Properties predicted by machine learning for known or invented materials (not calculations)

ML-DFT-r2SCAN predicts that a Nb8Ba5S7O18(1-12) slab (P1) (from the bulk band edges) has an ionization energy of 5.35 eV.
ML-DFT-HSE06 predicts that a CoMgO2(01-18) slab (R-3m) (from the bulk band edges) has an ionization energy of 5.13 eV.
ML-DFT-r2SCAN predicts that a CsCO2B6(001) slab (P21/c) (from the bulk band edges) has an ionization energy of 2.61 eV.
ML-DFT-HSE06 predicts that the (2-15) surface of Sr4Y4MgTl2O14 (P-1) (from the bulk band edges) has an ionization energy of 6.13 eV.
ML-DFT-HSE06 predicts that a PdBr2(0001) slab (R-3m) (from the bulk band edges) has an ionization energy of 6.98 eV.
ML-r²SCAN+rVV10 predicts that the (0001) surface of MgSO3·6H2O (R3) (from the bulk band edges) has an ionization energy of 6.18 eV.
ML-DFT-HSE06 gives a Cu2AlO6V(201) slab (C2/m) (from the bulk band edges) an ionization energy of 8.16 eV.
ML-DFT-HSE06 predicts that a Nb3CuO8(100) slab (P21/c) (from the bulk band edges) has an ionization energy of 6.29 eV.